Approximate values: calculated results with some random noise added.

Note that the approximate r2SCAN top of the highest hop in which the guest moves for diffusion of the N_Se-V_Se complex in WSe2 (P63/mmc, bulk 2H, q = +1) is 3.37 eV.
If approximate HSE06+SOC is used for GaAs0.625Sb0.375/In0.8125Ga0.1875As on InP(001), the resulting hole barrier from the first layer into the second is 0.3 eV.
Here the partition energy (inside Ge less inside Si) for Mg in place of Ge or Si at the interface of Ge on Si(110) (1.59×10¹⁴ per cm²) is given by approximate r2SCAN as about -1.1 eV.
The approximate r2SCAN value of the partition energy (inside Si0.5Ge0.5 less inside Si) for F as an interstitial at the interface of Si0.5Ge0.5 on Si(001) (1.69×10¹⁴ per cm²) (remark: the alloy is an ordered stand-in) is about 0.04 eV.
The electron barrier from the first layer into the second obtained with approximate HSE06+SOC for InAs1−xPx (x = 0.5625)/InxAl1−xAs (x = 0.625) (substrate: InP(001)) is about 0.16 eV.
For reference, the approximate HSE06 binding energy (positive if they attract) (v_Ge(-4) + H_i(+1) → v_Ge–H_i(-3)) for the H–vacancy complex (H_i–V_Ge) in tetragonal GeO2 (remark: v_Ge–H_i can rearrange into a lower defect; v_Ge(-4) may not be converged; v_Ge can rearrange into a lower defect) is 3.41 eV.
Approximate HSE06 predicts the transition level below conduction band (+3/+2) for a vacancy of Si next to interstitial O in β-Si3N4 (P63/m) (remark: v_Si–O_i(+2) can rearrange into a lower defect; v_Si–O_i can rearrange into a lower defect) to be about 5.58 eV.
